Approximate values from a learned model for possibly hypothetical materials.

[ML-r²SCAN] hexagonal Mg3NiCo2Zn3 (space group #189): enthalpy of formation = -0.02 eV per atom
[ML-r²SCAN] amorphous Ti0.85Bi0.12W0.03O1.97 (remark: a learned potential made the glass): zero-frequency dielectric constant = 32.4
[ML-r2SCAN+rVV10] bilayer NiI2 (remark: this method failed a lab check): work of adhesion = 0.228 J/m2
[ML-r²SCAN] orthorhombic TcZr3 (space group #51): predicted energy gap = 0.00 eV
[an ML model of a dielectric-dependent hybrid + spin-orbit coupling] interface of Ba0.5Sr0.5Zr0.25Hf0.75O3 with LaGaxSc1−xO3 (x = 0.25), pseudomorphic on CaZr0.75Hf0.25O3(001) (remark: this method failed a lab check): valence band discontinuity ΔE_v (positive if higher in Ba0.5Sr0.5Zr0.25Hf0.75O3) = -0.52 eV
[ML-r²SCAN] tetragonal LaReGeAl (space group #141): predicted energy gap = 0.00 eV
[ML-r²SCAN] orthorhombic ScCo2AlSi2 (space group #25): modulus of rigidity (G) = 85 GPa
[ML-r²SCAN] trigonal Nb2Zn21Si2Ir3W (space group #156), (11-20) facet: work function Φ = 4.40 eV
[ML-r²SCAN] trigonal BaHg2F6 (space group #162): ε_inf = 2.58
[ML-r2SCAN+rVV10] cubic PbSe(100)/cubic RbBr(100) stack (remark: this method failed a lab check): interfacial work of separation = 0.34 J/m2
[ML-r2SCAN+rVV10 with HSE06 band edges] Cmcm NbB(010) on P2/c MgWO4(010) (remark: this method failed a lab check): Schottky barrier Φ_n = 0.37 eV
[ML-r2SCAN+rVV10] trigonal La7In7B3W4 (space group #156): enthalpy of formation = -0.36 eV per atom